Estimated by a model fitted to DFT

* HfO2 in Pca21, La_Hf-W_Hf complex: ML-estimated HSE06 (remark: shallow levels aren't counted) ε(0/-1) above the valence band maximum 3.69 eV
* SiC in P63mc, Sn_C–V_C complex in charge state -2, 4H: estimated r2SCAN migration barrier 4.64 eV